Within ML-r2SCAN meta-GGA, the (0001) surface plane of Sc$_{12}$Ti$_7$MoN$_{19}$ (R$\bar{3}$, rhombohedral) is found to have a workfunction of 4.12 eV.

The (1 1 1) surface plane of Cr3Si-type Nb$_3$Sb was studied in ML-r²SCAN+rVV10, where its workfunction equals 3.87 eV.

The (0 1 0) surface plane of WZn (Cmmm, orthorhombic) was studied in ML-GGA-PBEsol, where its workfunction equals 4.37 eV.

The (0 1 0) surface plane of Zr$_3$Pd$_2$N (Cmmm, orthorhombic) was studied in ML-r2SCAN meta-GGA, where its workfunction equals 3.81 eV.

Within ML-r2SCAN meta-GGA, the (1 3 1) surface plane of V$_3$Cr$_2$B$_6$ (Cmmm, orthorhombic) is found to have a workfunction of 4.79 eV.

The (2 0 $\bar{1}$) surface plane of Hf$_4$BN$_2$ (C2/m, monoclinic) was studied in ML-r2SCAN meta-GGA, where its workfunction equals 3.86 eV.

Within ML-r2SCAN meta-GGA, the (105) surface of Ba6Zn2In (Immm) is found to have a workfunction of 2.46 eV.

The (1 0 1) surface plane of Ti$_3$Nb$_9$ZnC$_7$ (C2, monoclinic) was studied in ML-r2SCAN meta-GGA, where its workfunction equals 3.82 eV.